Predictions of a model fitted to DFT for possibly hypothetical materials:

Formula  Symmetry  Case  Theory  Remark  Result
C2/m MgMoO4(110) on F-43m SiGe(110)  -  -  ML-r2SCAN+rVV10  this method failed a lab check  work of separation 0.6 J/m²
crystalline IrW on amorphous ZrO2 with 4.5 O/nm² between them  -  -  ML-r²SCAN  a learned potential made the glass  unrelaxed work of separation 3.2 J/m²
β-Al₀.₂₅In₀.₂₅Ga₁.₅O₃–β-AlYO₃ heterointerface on β-Ga₂O₃(001)  -  -  an ML model of a dielectric-dependent hybrid+SOC  this method failed a lab check  hole barrier from the first layer into the second 0.1 eV
ordered MgSb₀.₅As₁.₅  Pmc2₁  -  ML-r2SCAN+rVV10  -  bulk modulus 50 GPa
monolayer MoSi2N4 on Ni(111)  -  -  ML-r2SCAN+rVV10  -  unrelaxed work of separation 0.5 J/m²
R-3m CuInO2(11-20) on Fm-3m Ba2MgWO6(110)  -  -  ML-r2SCAN+rVV10 with HSE06 band edges  -  valence offset (film less substrate) 2.0 eV
Ba3Au4Ga4  Immm  (121) surface  ML-r²SCAN  -  work function 3.0 eV
Si₀.₈₉Y₀.₀₇Ta₀.₀₄O₁.₄₁₉N₀.₃₇₇ glass  -  -  ML-r²SCAN  a learned potential made the glass  formation energy -2.5 eV/atom